Within ML-r2SCAN meta-GGA, FO4PmSe [R-3m] is found to have a vibrational contribution to the free energy at 600 K of -68 meV/atom.
LiH2AsS4 [Pna21] was studied in ML-r2SCAN meta-GGA, where its vibrational contribution to the free energy at 600 K equals -46 meV/atom.
Ca7MgO16Pb4 [P1] was studied in ML-r2SCAN meta-GGA, where its vibrational contribution to the free energy at 600 K equals -74 meV/atom.
CaGa2Al2 [P63/mmc] was studied in ML-r2SCAN meta-GGA, where its vibrational contribution to the free energy at 600 K equals -146 meV/atom.
KPt2Se3 [R-3m] was studied in ML-r2SCAN meta-GGA, where its vibrational contribution to the free energy at 600 K equals -184 meV/atom.
BaPr2CaO5 [Immm] was studied in ML-r2SCAN+U, where its vibrational contribution to the free energy at 600 K equals -107 meV/atom.
Within ML-r2SCAN meta-GGA, As4PdSnTe [P21/c] is found to have a vibrational contribution to the free energy at 600 K of -181 meV/atom.
Within ML-r2SCAN+U, MoO12RuZr4 [P6/mmm] is found to have a vibrational contribution to the free energy at 600 K of -35 meV/atom.
LaHCl2 [P63/mmc] was studied in ML-r2SCAN+rVV10, where its vibrational contribution to the free energy at 600 K equals -89 meV/atom.
Within ML-r2SCAN meta-GGA, Zn2VCrO5 [P63/mmc] is found to have a vibrational contribution to the free energy at 600 K of -36 meV/atom.
Within ML-r2SCAN+rVV10, Ag8Cl16LiNa4Rb3 [C2/m] is found to have a vibrational contribution to the free energy at 600 K of -218 meV/atom.
Within ML-r2SCAN meta-GGA, BaNb2 [P63/m] is found to have a vibrational contribution to the free energy at 600 K of -219 meV/atom.
AsDyRu [F-43m] was studied in ML-r2SCAN meta-GGA, where its vibrational contribution to the free energy at 600 K equals -186 meV/atom.
Within ML-r2SCAN+U, Am5O12V2 [C2] is found to have a vibrational contribution to the free energy at 600 K of -76 meV/atom.
Na2O4RbSiTa [R3m] was studied in ML-r2SCAN meta-GGA, where its vibrational contribution to the free energy at 600 K equals -86 meV/atom.
SrNd2V2O9 [P-1] was studied in ML-r2SCAN meta-GGA, where its vibrational contribution to the free energy at 600 K equals -57 meV/atom.